Estimates, from a fitted model

For each compound: ML-estimated modulus of compression [gigapascals]; ML-estimated melting temperature [K]; ML-estimated Debye temperature [K]; ML-estimated thermal conductivity k [W/(cm K)]; ML-estimated isotropic shear modulus [gigapascals]
Nb2Ga2C: 170, 1808, 413, 0.164, 92
LiSc$_{0.99}$Cr$_{0.01}$SiO$_{4}$: 130, 1836, 710, 0.051, 71
AlSe2: 23, 1093, 206, 0.0228, 13.4
BaTa$_{2}$Ga$_{2}$SiRu: 100, 1620, 254, 0.055, 54
Co$_{2}$IrMgO$_{6}$: 160, 1487, 441, 0.0484, 62
SmKSe$_{2}$ (space group #166): 38, 1691, 230, 0.0256, 23.4
In4Ag6Te6Se3: 38, 1015, 150, 0.00384, 12.9
Sr3HfCo6Au2: 79, 1247, 213, 0.071, 31.2
W$_{3}$Ni$_{2}$N: 370, 1952, 415, 0.120, 153
TiCaB$_{2}$O$_{6}$: 120, 1618, 635, 0.080, 65
La$_{2}$Ge$_{0.15}$C$_{2.416}$: 80, 1830, 311, 0.0245, 40.0
IrAg$_{2}$O$_{3}$: 130, 1244, 225, 0.0341, 26.6
titanium orthosilicate (TiSiO$_{4}$): 170, 1677, 727, 0.061, 89
Al$_{2}$Be$_{3}$Ge$_{6}$O$_{18}$: 150, 1805, 602, 0.076, 63
ZrCuF6: 12, 967, 276, 0.0223, 18.5
Ga$_{0.1}$Cd$_{0.9}$: 50, 528, 167, 0.441, 15.7